Crystal, Space group, Functional, Result
triclinic CdC₁₀Ge₂H₈Br₂Cl₂, "P-1, No. 2", ML-hybrid DFT (HSE06), estimated fundamental gap including spin–orbit effects 3.44 eV
monoclinic C₁₃H₉BrN₂O₂, "P2₁, No. 4", ML-r²SCAN + spin-orbit coupling, k-linear spin-splitting coefficient of the valence band 0.0751 eV Å
tetragonal Sr₉Ca₄La₂₇Pd₂Pt₆, "I4/mmm, No. 139", ML-DFT (r2SCAN), estimated fundamental gap including spin–orbit effects 0.00 eV
rhombohedral ScHf₄Zr₃C₈, "R-3m, No. 166", ML-DFT (r2SCAN), incompressibility K 233 GPa
hexagonal Mn₃AlO₈, "P6₃mc, No. 186", ML-r²SCAN+U, vibrational contribution to the free energy at 298 K 69 meV per atom
trigonal C₆H₁₅BrN₃NaO₃, "P31c, No. 159", ML-r²SCAN+rVV10 shifted to the HSE06 gap, RI at 589 nm 1.64
orthorhombic KTaO₂(TeO₃), "P2₁2₁2₁, No. 19", ML-DFT (r2SCAN), highest piezoelectric harvester figure of merit 1.45 GPa
MnRh12, Im-3, ML-DFT (r2SCAN), MFA critical temperature T_c 286 K